Approximate values from a learned model.

Crystal	Space group	Method	Lead of parallel spins over the best other order [meV per magnetic atom]
Pd4Co3	C2/m, no. 12	ML-DFT-r2SCAN	39
Mg30NiVO32	P4/mmm	ML-r2SCAN+U	-17
CeCoAs3	P21/c	ML-DFT-r2SCAN	0
CoSc4Li6Si12	Pmn21, no. 31	ML-DFT-r2SCAN	-1